Surrogate-model predictions

The Y_Mo-N_S associate in molybdenite (MoS2) (space group No. 194) was studied in ML-predicted HSE06, where its binding energy E_b (n-type limit, E_F = E_c, positive means attraction) equals -0.55 eV.

Within estimated HSE06, Sr on Al's site next to a vacancy of Al in theta-Al2O3 (space group C2/m) is found to have a binding energy E_b (n-type limit, E_F = E_c, positive means attraction) of -0.67 eV.